A fitted model's guesses for materials that may not exist (not simulated directly).

According to ML-r²SCAN+rVV10, the tetragonal Ni3P(100)/tetragonal Sn(100) interface (remark: this method failed a lab check) has a separation work of 2.36 J m⁻².

According to ML-r²SCAN+rVV10, the monoclinic CuAl(10-1)/cubic Si(110) interface, coincidence cell 2 (remark: this method failed a lab check) has a separation work of 2.36 J m⁻².

At the ML-r²SCAN+rVV10 level, the cubic ErAuSn(110)/AlBP2(112) (P-4m2) [zincblende (110)] interface (remark: this method failed a lab check) shows a separation work of 1.63 J m⁻².

At the ML-r²SCAN+rVV10 level, the α-Li3N(10-10)/cubic CdSe(111)A interface (remark: this method failed a lab check) shows a separation work of 1.05 J m⁻².

According to ML-r²SCAN+rVV10, Fm-3m La(100) on Immm CsS(011) (remark: this method failed a lab check) has a separation work of 1.49 J m⁻².

According to ML-r²SCAN+rVV10, I4/mcm Fe2B(101) on Fm-3m PbSe(110) (remark: this method failed a lab check) has a separation work of 1.54 J m⁻².

According to ML-r²SCAN+rVV10, Pnma SrHfO3(010) on C2/c Li3TaO4(001) (remark: this method failed a lab check) has a separation work of 2.40 J m⁻².

At the ML-r²SCAN+rVV10 level, the cubic SrO(100)/hexagonal MoSe2(0001) interface (remark: this method failed a lab check) shows a separation work of 0.41 J m⁻².

According to ML-r²SCAN+rVV10, the tetragonal Nd2O2Te(101)/KTl(111) (Pm-3m) interface (remark: this method failed a lab check) has a separation work of 0.82 J m⁻².

According to ML-r²SCAN+rVV10, the cubic ScF3(110)/cubic TlBr(110) interface, coincidence cell 2 (remark: this method failed a lab check) has a separation work of 0.60 J m⁻².

According to ML-r²SCAN+rVV10, Fm-3m LaSb(100) on R-3m B(10-11) (remark: this method failed a lab check) has a separation work of 1.98 J m⁻².

At the ML-r²SCAN+rVV10 level, Cmcm CaPtO3(010) on Immm CsS(101), fit 2 (remark: this method failed a lab check) shows a separation work of 1.17 J m⁻².

According to ML-r²SCAN+rVV10, the cubic Pd3Sn(100)/tetragonal Rb2HgO2(101) interface (remark: this method failed a lab check) has a separation work of 0.72 J m⁻².

At the ML-r²SCAN+rVV10 level, the orthorhombic Ni3B(010)/CaCu5-type ThIr5(10-10) interface (remark: this method failed a lab check) shows a separation work of 4.88 J m⁻².

At the ML-r²SCAN+rVV10 level, the orthorhombic CaTi2O4(001)/palmierite-type Ba3P2O8(0001) interface (remark: this method failed a lab check) shows a separation work of 0.81 J m⁻².

At the ML-r²SCAN+rVV10 level, the orthorhombic InPO4(011)/β-TeO3(01-12) interface, coincidence cell 2 (remark: this method failed a lab check) shows a separation work of 1.69 J m⁻².